Machine-learning estimates, not calculations

crystal, space group, system, theory, remark, result
litharge-type SnO, -, F on O's site next to interstitial Cr, ML-predicted HSE06, shallow levels aren't counted, energy of the +2/+1 transition below the conduction band bottom 0.3 eV
4H-SiC, P63mc, extra Fe atom between lattice sites and one Ge atom in place of a host C atom on neighbouring sites, ML-estimated HSE06, shallow levels aren't counted, ε(+1/0) measured down from the conduction band edge 0.99 eV
ceria (CeO2), -, Mn interstitial and C at a site normally held by O side by side, estimated HSE06, shallow levels aren't counted, E_C − ε(+7/+5) 1.96 eV
α-quartz SiO2, P3221, Sn_Si-V_O pair, estimated HSE06, shallow levels aren't counted, 0/-1 transition level relative to the CBM (downward) 1.55 eV
zinc-blende CdTe, -, In on Cd's site next to interstitial Cu, ML-predicted HSE06, shallow levels aren't counted, +2/0 level below the conduction band minimum 0.04 eV
A-type La2O3, -, single S atom replacing O in the first coordination shell of Sn on the La sublattice, ML-predicted HSE06, shallow levels aren't counted, +7/+5 level below the conduction band minimum 4.42 eV
β-Ga2O3, -, Mn_Ga-Co_i complex, surrogate HSE06, shallow levels aren't counted, +2/+1 level below the conduction band minimum 2.29 eV
monoclinic HfO2, P21/c, Li on Hf's site next to Y on Hf's site, ML-HSE06, shallow levels aren't counted, transition level below conduction band (-1/-2) 4.29 eV
wurtzite AlN, -, V_Al vacancy beside Al on the N site, estimated HSE06, shallow levels aren't counted, 0/-1 level below the conduction band minimum 1.97 eV
c-Si, -, vanadium at an interstitial site complexed with a substitutional antimony atom, ML-predicted HSE06, shallow levels aren't counted, (+1/0) charge transition level below the CBM 0.19 eV
α-Al2O3, -, nearest-neighbor pair of Sn replacing an Al atom and As replacing an O atom, ML-estimated HSE06, shallow levels aren't counted, CBM-referenced depth of ε(+3/+2) 6.84 eV
monoclinic ZrO2, -, complex of C substituting for O and the Zn_Zr substitutional defect at nearest-neighbour separation, ML-HSE06, shallow levels aren't counted, charge transition level (0/-4) below the conduction band minimum 1.52 eV
bixbyite In2O3, Ia-3, first-neighbour pair formed by the Mn interstitial and substitutional Mg on the In site, estimated HSE06, shallow levels aren't counted, transition level below conduction band (+2/+1) 0.73 eV
bulk 2H-WS2, -, Sb_W-V_W pair, ML-predicted HSE06, shallow levels aren't counted, -2/-3 transition level relative to the CBM (downward) 0.24 eV
zinc-blende InP, -, P occupying one In site directly beside Ga at a site normally held by P, estimated HSE06, shallow levels aren't counted, CBM-referenced depth of ε(+1/0) 0.82 eV
rhombohedral LaAlO3, -, nearest-neighbour configuration of Sn occupying one La site and Li substituting for Al, estimated HSE06, shallow levels aren't counted, CBM-referenced depth of ε(+2/+1) 4.9 eV